Surrogate-model predictions

Within ML-predicted HSE06, a defect pair of B-site Ag and B-site Be in zincblende boron nitride is found to have a binding energy Eb (positive = bound) for neutral defects of 1.52 eV.

A defect pair of Ga-site As and Ga-site Ge in wurtzite gallium nitride (space group P63mc) was studied in ML-estimated HSE06, where its binding energy Eb (positive = bound) for As_Ga[2+] + Ge_Ga[+] -> (As_Ga–Ge_Ga)[3+] equals -0.94 eV.

Ti on Si's site next to a vacancy of O in ZrSiO4 (space group I41/amd) was studied in ML-predicted HSE06, where its binding energy Eb (positive = bound) for neutral defects equals 0.55 eV.

Within estimated HSE06, a defect pair of S-site C and W-site Ti in tungstenite (tungsten disulfide) (space group P63/mmc) is found to have a binding energy Eb (positive = bound) for C_S[-] + Ti_W[-] -> (C_S–Ti_W)[2-] of -0.17 eV.

Within estimated HSE06, C on B's site next to Mg on B's site in cubic BAs (space group F-43m) is found to have a binding energy Eb (positive = bound) for neutral defects of 2.19 eV.

A defect pair of O-site I and Si-site P in α-quartz silica was studied in ML-HSE06, where its binding energy Eb (positive = bound) for I_O[+] + P_Si[-] -> (I_O–P_Si)[0] equals 3.2 eV.

A defect pair of Ge-site Ca and Si-site P in zincblende Si0.5Ge0.5 (ordered arrangement of the alloy atoms) was studied in surrogate HSE06, where its binding energy Eb (positive = bound) for EF at the VBM equals 0.87 eV.

Within ML-HSE06, a defect pair of Ga-site Be and In-site Sc in CuAu-I ordered In0.5Ga0.5As (ordered arrangement of the alloy atoms) is found to have a binding energy Eb (positive = bound) for neutral defects of -0.04 eV.

Se on C's site next to a vacancy of C in 3C-SiC (space group F-43m) was studied in surrogate HSE06, where its binding energy Eb (positive = bound) for Se_C[2+] + V_C[2+] -> (Se_C–V_C)[4+] equals -1.17 eV.

A defect pair of O-site As and a F interstitial defect in anatase titanium dioxide was studied in estimated HSE06, where its binding energy Eb (positive = bound) for As_O[2+] + F_i[-] -> (As_O–F_i)[+] equals 0.86 eV.

Within ML-HSE06, F on O's site next to P on In's site in bixbyite In2O3 (space group Ia-3) is found to have a binding energy Eb (positive = bound) for EF at midgap of -0.06 eV.

Within ML-predicted HSE06, a defect pair of N-site Cl and N-site S in wurtzite aluminum nitride is found to have a binding energy Eb (positive = bound) for neutral defects of 0.24 eV.

Within surrogate HSE06, Pt on C's site next to interstitial Li in C (space group Fd-3m) is found to have a binding energy Eb (positive = bound) for Pt_C[-] + Li_i[0] -> (Pt_C–Li_i)[-] of 4.33 eV.

A defect pair of Ga-site Nb and a Fe interstitial defect in zincblende gallium phosphide was studied in ML-HSE06, where its binding energy Eb (positive = bound) for Nb_Ga[+] + Fe_i[+] -> (Nb_Ga–Fe_i)[2+] equals 0.06 eV.

A defect pair of Ga-site B and Ga-site Be in monoclinic gallium oxide was studied in ML-predicted HSE06, where its binding energy Eb (positive = bound) for neutral defects equals 0.19 eV.

A defect pair of O-site N and a F interstitial defect in tetragonal strontium titanate was studied in ML-HSE06, where its binding energy Eb (positive = bound) for N_O[2+] + F_i[-] -> (N_O–F_i)[+] equals 0.56 eV.

Within surrogate HSE06, a defect pair of Te-site F and Cd-site Ga in zincblende cadmium telluride (space group F-43m) is found to have a binding energy Eb (positive = bound) for neutral defects of 0.73 eV.

A defect pair of Pd at a substitutional site and a C interstitial defect in diamond cubic silicon (space group Fd-3m) was studied in ML-estimated HSE06, where its binding energy Eb (positive = bound) for Pd_Si[+] + C_i[0] -> (Pd_Si–C_i)[+] equals 1.42 eV.

Within surrogate HSE06, Ga on Zr's site next to interstitial Cr in monoclinic ZrO2 (space group P21/c) is found to have a binding energy Eb (positive = bound) for Ga_Zr[-] + Cr_i[-] -> (Ga_Zr–Cr_i)[2-] of 0.63 eV.

A defect pair of Ge-site C and Ge-site Sc in rutile germanium dioxide was studied in ML-HSE06, where its binding energy Eb (positive = bound) for neutral defects equals 1.06 eV.

A defect pair of Si-site K and a Na interstitial defect in β-silicon nitride (space group P63/m) was studied in ML-predicted HSE06, where its binding energy Eb (positive = bound) for K_Si[+] + Na_i[+] -> (K_Si–Na_i)[2+] equals 0.15 eV.

Within estimated HSE06, a defect pair of Ca-site As and a Ca-on-F antisite defect in CaF2 (calcium fluoride) (space group Fm-3m) is found to have a binding energy Eb (positive = bound) for As_Ca[-] + Ca_F[+] -> (As_Ca–Ca_F)[0] of 4.02 eV.

Within ML-predicted HSE06, a defect pair of a H interstitial defect and a Li interstitial defect in hexagonal lanthanum oxide (space group P-3m1) is found to have a binding energy Eb (positive = bound) for H_i[+] + Li_i[+] -> (H_i–Li_i)[2+] of 0.05 eV.

Within ML-estimated HSE06, a defect pair of O-site Si and O-site Te in cuprite (cuprous oxide) is found to have a binding energy Eb (positive = bound) for Si_O[0] + Te_O[2+] -> (Si_O–Te_O)[2+] of 0.91 eV.